These calculated values have been blurred a little, so none is exact

Calculations on Cl in interstitial configuration, q = -1 in BN in F-43m (zinc-blende) with approximate HSE06 (remark: The final single points moved r2SCAN's barrier by +0.13 eV, so it depends on the k-points, or on which electronic state a run finds; At the highest saddle the closed shell isn't the lowest electronic state; If the spin changes on the way, to 2 unpaired electrons, the barrier in r2SCAN in the smaller cell could be as low as 2.69 eV) yield a rate-limiting migration barrier (in all three dimensions) of 2.84 eV.